rhombohedral Mo₂O₁₂Sr₇ (R32, No. 155) by ML-HSE -> ρ_calc 5.20 g/cm³
tetragonal Bi₂ClO₄Y (P4/mmm, No. 123) by ML-r²SCAN -> frequency ω of the strongest infrared-active mode 283 cm-1